Estimates for ideal, clean interfaces

ML-predicted r2SCAN+rVV10 gives orthorhombic Mg<sub>2</sub>SiO<sub>4</sub> (101) grown on cubic MgAl<sub>2</sub>O<sub>4</sub> (100) a work of separation (WoS) of 2.42 J/m².

ML-predicted r2SCAN+rVV10 predicts that rock-salt PaN (100) grown on cubic Mo<sub>3</sub>Ga (111) has a work of separation (WoS) of 3.56 J/m².